Within ML-r2SCAN+rVV10 with HSE06 band edges, the point defect As_{Se} in hexagonal ordered W0.875Mo0.125Se2 in P-6m2 (remark: further charges may be stable) is found to have an acceptor level (-1/0) above Ev of 0.08 eV.

orthorhombic KTiO(AsO4) in P212121 was studied in ML-r2SCAN+U and HSE06, where its static dielectric constant equals 12.4.

Within ML-DFT-r2SCAN, the tetragonal CsAu2P4(111) surface in I4/mmm is found to have a surface energy γ of 0.31 J/m^2.

Within ML-DFT-r2SCAN, the S impurity in Cu at T = 900 K is found to have a ΔG_seg (bulk → GB) of -0.93 eV.

Within ML-r2SCAN+U, Ca and Ni on each other's sites in Ca2Mg2Zn3Ni3O16 in P-1 (charge: 0) is found to have an E_f (close antisite pair) of 2.51 eV.

rhombohedral LaMn12C6 in R-3m was studied in ML-DFT-r2SCAN, where its plasma energy ħω_p equals 1.88 eV.

Within ML-DFT-r2SCAN, the dilute limit of Cr doping in Pt is found to have a solution energy E_sol (elemental solute reference) of -1.54 eV.

Within ML-DFT-r2SCAN, the Mg3Be–a-HfSiO4 interface, with 2 interfacial O atoms per nm² (remark: a learned potential made the glass) is found to have a work of adhesion Wad for rigid separation of 1.83 J/m^2.